Q: What does ML-r2SCAN+rVV10 give for Sr8TlGa3NiAu3 (R-3)?
A: The plasma frequency is 1.94 eV.

Q: What does ML-r²SCAN give for In and Ta on each other's sites in TaIn3 (I4/mmm) (charge: 0)?
A: The energy to exchange two nearby atoms is 2.32 eV.

Q: What does ML-r²SCAN give for La14Zr7Co6As21Ir29 (P-4m2)?
A: The bulk modulus is 164 GPa.

Task: estimate the ML-r²SCAN result for AuAg3KTe2 (#129).
Answer: resistivity at 300 K 52 μΩ cm